Estimates for ideal, clean interfaces

TeO3(01-12) on a SrCaGe(001) substrate by surrogate r²SCAN+rVV10 -> work of separation 4.24 J/m²
P-1 Nb2Se9(001) on I4/mmm K2HgO2(001) by surrogate r²SCAN+rVV10 -> work of separation 0.18 J/m²
Co2Al9(001) on an α-W(100) substrate by surrogate r²SCAN+rVV10 -> work of separation 5.21 J/m²
Pd2B(101) on a Zr(0001) substrate by surrogate r²SCAN+rVV10 -> work of separation 4.09 J/m²
Ti3SiC2(0001) on a RbLuS2(0001) substrate by surrogate r²SCAN+rVV10 (remark: this method failed a lab check: work of separation) -> work of separation 0.56 J/m²
rhombohedral trifluoride-structured AlF3(11−20) covered by Ca(001) by surrogate r²SCAN+rVV10 (remark: this method failed a lab check: a work of adhesion's change between two substrates) -> work of separation 0.7 J/m²
Ta3Al2C(100) on a cubic TaN(100) substrate by surrogate r²SCAN+rVV10 -> work of separation 3.95 J/m²
cubic TaN(100) on an AgAlSe2(101) substrate by surrogate r²SCAN+rVV10 (remark: this method failed a lab check: work of separation) -> work of separation 1.11 J/m²
FeAl6(111) on a Hf3Ge2(110) substrate by surrogate r²SCAN+rVV10 -> work of separation 3.1 J/m²
Ni3P(110) on a NdTe(100) substrate by surrogate r²SCAN+rVV10 -> work of separation 1.82 J/m²
LaSn3(110) on a ScPt3(100) substrate by surrogate r²SCAN+rVV10 -> work of separation 3.1 J/m²
PtSe2(0001) on a VTc(111) substrate by surrogate r²SCAN+rVV10 -> work of separation 2.1 J/m²
hexagonal Co(10-11) on a NbSi2(10-10) substrate by surrogate r²SCAN+rVV10 -> work of separation 4.09 J/m²
PtF4(010) on a B6O(0001) substrate by surrogate r²SCAN+rVV10 -> work of separation 5.4 J/m²
ZrSi(010) on a TmAu(100) substrate by surrogate r²SCAN+rVV10 -> work of separation 2.83 J/m²
Ni3C(01-12) on an YNi2(110) substrate by surrogate r²SCAN+rVV10 -> work of separation 3.99 J/m²